ML estimates for real and hypothetical materials (not first-principles results).

ML-r²SCAN run on BaCa2MoO6 [P2_1/c, monoclinic] finished: average electron effective mass = 1.59 m₀
ML-r2SCAN with HSE06 band edges run on NiCo/4H-SiC(0001) interface (remark: this method failed a lab check) finished: n-SBH = 1.63 eV
ML-r²SCAN run on NaNi4B4(100) surface [P4_2/n, tetragonal] finished: surface energy σ = 1.49 J/m²
ML-r2SCAN+U run on Ca2CoWO6 [C2/m] finished: effective hole mass = 5.6 m₀